rhombohedral BaZr2V9 (R-3m, #166) by ML-r²SCAN => plasma frequency 2.1 eV
orthorhombic Rb2TiBr5 (Pmmm, #47) by ML-r²SCAN+U+rVV10 => effective mass of a hole (m*_h) 9 m0